Surrogate-model predictions

Pm-3m NdCd(100) on P63/mmc Mg(0001) by surrogate r2SCAN+rVV10 => work of separation 1.53 J/m²
P42/nmc Nb4O5(201) on P-62m Pd2Si(0001) by surrogate r2SCAN+rVV10 => work of separation 2.1 J/m²